Properties predicted by machine learning (not calculations).

When AgMg (110) in contact with diplatinum silicide (100) (ThH2 type) is calculated with ML-r2SCAN+rVV10 (remark: this method failed a lab check), the work of separation is 2.71 J/m². We ran ML-HSE06 on melt-quenched amorphous Si-Mg-O-N (cation ratio Si:Mg = 85:15, N/(N+O) = 0.2) (remark: a learned potential made the glass) and found that its predicted gap with tail states is 4.76 eV.